Rough figures, taken from calculations and perturbed at random

| Compound | System | Theory | Remark | Result |
|---|---|---|---|---|
| bixbyite Sc2O3 | Ge_i^+4 | approximate HSE06 | - | activation energy for migration (in all three dimensions) 1.68 eV |
| α-Al2O3 | mobile interstitial Fe in charge state +3, unpaired electrons: 1 | approximate r2SCAN | 1 of the search's elastic bands or relaxations gave no result, which could hide a lower path; If the spin changes on the way, to 3 unpaired electrons, the barrier in r2SCAN in the smaller cell could be as low as 3.35 eV; If the spin changes on the way, to 5 unpaired electrons, the barrier in r2SCAN could be as low as 2.87 eV; In HSE06 the form with 5 unpaired electrons is 0.38 eV lower, and its own barrier is 2.80 eV | kinetic barrier to long-range diffusion (along [0 0 1]) 3.57 eV |
| wurtzite GaN | interstitial Sb carrying total charge +3 | approximate r2SCAN | In r2SCAN another form that isn't compact lies up to 0.1 eV below the one that the barrier counts from | activation energy for migration (within the (0 0 1) plane) 1.65 eV |